Properties predicted by machine learning for materials that may not exist (not simulated directly)

[ML-r2SCAN+rVV10 with HSE06 band edges] PdHg(101) [P4/mmm] contact to RuGe(100) [P2₁3] (remark: this method failed a lab check): Φ_Bn = 0.32 eV
[ML-r2SCAN+rVV10 with HSE06 band edges] Co₂MnGa(110) [Fm3̄m] contact to AlSb(111)B [F4̄3m], lattice match 2 (remark: this method failed a lab check): Φ_Bn = 1.09 eV
[ML-r2SCAN+rVV10 with HSE06 band edges] Fm-3m TiN(100) on I4/mmm Ba3In2O6(001) (remark: this method failed a lab check): Φ_Bn = -0.49 eV
[ML-r2SCAN+rVV10 with HSE06 band edges] YGe₃(001) [Cmcm] contact to Ga₇Te₁₀(011̄2) [R32] (remark: this method failed a lab check): Φ_Bn = 0.84 eV
[ML-r2SCAN+rVV10 with HSE06 band edges] I41/amd Sn(101) on I4/mmm CaO2(001) (remark: this method failed a lab check): Φ_Bn = 3.27 eV
[ML-r2SCAN+rVV10 with HSE06 band edges] Nb₅Te₄(110) [I4/m] contact to Ag₂O(100) [Pn3̄m] (remark: this method failed a lab check): Φ_Bn = 0.08 eV
[ML-r2SCAN+rVV10 with HSE06 band edges] TaO₂(100) [P4₂/mnm] contact to Sr₂PdO₃(001) [Immm] (remark: this method failed a lab check): Φ_Bn = 1.07 eV
[ML-r2SCAN+rVV10 with HSE06 band edges] TaO₂(100) [P4₂/mnm] contact to LiF(100) [Fm3̄m] (remark: this method failed a lab check): Φ_Bn = 5.07 eV